| Compound | Space group | Theory | Remark | ω$_{max}$(Γ) [cm-1] |
|---|---|---|---|---|
| Sn$_{23}$PtRh$_{36}$ | P-3m1, trigonal | ML-r²SCAN | without LO-TO splitting | 244 |
| BeMn$_3$MgK$_2$F$_{12}$ | Ama2, orthorhombic | ML-r2SCAN+U | without LO-TO splitting | 758 |
| tricalcium tungstate | R3, rhombohedral | ML-r²SCAN | without LO-TO splitting | 795 |
| Eu$_3$P$_6$O$_6$N$_8$ | P-3, trigonal | ML-r²SCAN | without LO-TO splitting | 1276 |
| AlTlTe$_2$ | I4/mcm, tetragonal | ML-r2SCAN+rVV10 | without LO-TO splitting | 352 |
| Ba3CoRuO6 | C2/c | ML-r2SCAN+U | without LO-TO splitting | 617 |
| Rh$_2$Li$_3$Sr$_3$O$_8$ | Pbcn, orthorhombic | ML-r2SCAN+U | without LO-TO splitting | 698 |
| Cs$_3$SbSe$_3$ | P2$_1$3, cubic | ML-r2SCAN+rVV10 | without LO-TO splitting | 220 |
| VCuTiO$_4$ | Imma, orthorhombic | ML-r2SCAN+U | without LO-TO splitting | 670 |
| CuMg$_4$S$_5$ | R3m, rhombohedral | ML-r2SCANh | without LO-TO splitting | 390 |
| V$_4$Ta$_2$O$_9$ | P321, trigonal | ML-r2SCAN+U | without LO-TO splitting | 719 |
| MgZrNb2O8 | P2 | ML-r²SCAN | without LO-TO splitting | 836 |
| Zr3Ni2Si3 | Cmcm | ML-r²SCAN | without LO-TO splitting | 412 |
| CsNaF2 | C2/c | ML-r²SCAN | without LO-TO splitting | 359 |
| CuMg$_2$ | Pnma, orthorhombic | ML-r²SCAN | without LO-TO splitting | 289 |
| AlNaSi | F-43m, cubic | ML-r²SCAN | without LO-TO splitting | 332 |